At the ML-r²SCAN level, the (10-10) surface of PbO2 (P-3m1) shows an ionization energy of 7.69 eV.

At the ML-r²SCAN level, a (001)-oriented surface of monoclinic Zn₃FeN₃ (P2/m) shows an ionization energy of 3.95 eV.

At the ML-r²SCAN+rVV10 level, a (001)-oriented surface of orthorhombic CaIn₂S₄ (calcium indium sulfide) (Pnma) shows an ionization energy of 6.43 eV.

According to ML-r²SCAN+rVV10, the (021) surface of Ba4P2S (Cc) has an ionization energy of 2.73 eV.

According to ML-r²SCAN, the (010) surface of Ag2AuCrS4 (Pbam) has an ionization energy of 5.57 eV.

According to ML-r²SCAN, a (110)-oriented surface of tetragonal CaTb₂PdO₅ (P4/mbm) (remark: 4f levels left out) has an ionization energy of 3.72 eV.

At the ML-r²SCAN+rVV10 level, a (100)-oriented surface of tetragonal Tl₂CdSnO₄ (I4̄2m) shows an ionization energy of 5.76 eV.

At the ML-r²SCAN level, the (100) surface of PtP2 (Pa-3) shows an ionization energy of 5.52 eV.